A machine-learned model estimated all of the following values to approximate the stated functional; they are not calculations or measurements. Some random noise has been added.

The relaxed work of adhesion obtained with ML-r2SCAN for the CuZn(110)/GaN(10-10) boundary decorated with Si at a dose of 1.2e15 cm^-2 (remark: not checked against measurements) is about 1.9 J m⁻².
If ML-r²SCAN+rVV10 is used for the Ta(110)/YOF(0001) interface with 4.8e14 Mg atoms per square centimetre (remark: this method failed a lab check: a work of adhesion's change between two substrates), the resulting relaxed work of separation is about 0.72 J m⁻².
[ML-r²SCAN+rVV10] The interfacial work of separation (both surfaces relaxed, impurity retained by the one that binds it more strongly) for the CuAu(101)/B-terminated NbB2(0001) interface with H at a dose of 5.0e14 cm^-2 (remark: this method has passed no lab check, and failed one on pairs that react) is 1.3 J m⁻².
In ML-r2SCAN, the work of separation (relaxed separated slabs minus the joined interface, per unit area, with the impurity on its preferred side) associated with Nb(110) deposited over Ti at 6.1 atoms per nm² on Mo2C(111) (remark: not checked against measurements) is 4.1 J m⁻².
For Cr(110) bonded to Si2N2O(110) with 2.6e14 C atoms per square centimetre in between (remark: not checked against measurements), the relaxed work of separation (cost per unit area of detaching the film, with the impurity on the more favourable face) at the ML-r2SCAN level of theory is 1.8 J m⁻².
For the Sn(100)/rock salt-type TaN(001) interface with B impurities at 8.3e14 cm⁻² (remark: this method has passed no lab check, and failed one on pairs that react), ML-r²SCAN+rVV10 gives the relaxed work of separation (cost per unit area of detaching the film, with the impurity on the more favourable face) as 1.77 J m⁻².
System: the In(101)-on-C-terminated W2C(110) interface carrying 3.8 Cl atoms per square nanometre (remark: not checked against measurements); functional: ML-r2SCAN; relaxed separation work: about 0.6 J m⁻².
As for the W(110)/Nb2C(0001) interface after the addition of 1.1e15 atoms/cm² of O (remark: not checked against measurements), the work of separation (relaxed, with the impurity staying on whichever surface gives the lower energy) with ML-r2SCAN comes out at about 1.65 J m⁻².
Next is Sc(0001) on MgAl2O4(001) with B at 7.7 atoms per nm² where the two meet (remark: this method failed a lab check: a work of adhesion's change between two substrates), where ML-r²SCAN+rVV10 puts the interfacial work of separation at about 1.4 J m⁻².
The ML-r2SCAN data give the relaxed work of separation for the interface between TiAl(101) and La2SiO5(-101) containing Ti at 0.90 monolayer coverage (remark: not checked against measurements) as 1.5 J m⁻².
Estimated relaxed separation work for RuO2(110) coated with Ir(111), with 2.6 atoms/nm² of F at the boundary (remark: this method has passed no lab check, and failed one on pairs that react) (ML-r²SCAN+rVV10): 1.64 J m⁻².
